According to ML-r2SCAN+rVV10, P63/mmc TaS2(0001) on P63mc CdSe(10-10) has a smallest cross-interface atomic separation of 3.0 Å.

At the ML-r2SCAN+rVV10 level, α-Li2O(111) with a rhombohedral Ti8C5(0001) overlayer shows a smallest cross-interface atomic separation of 2.1 Å.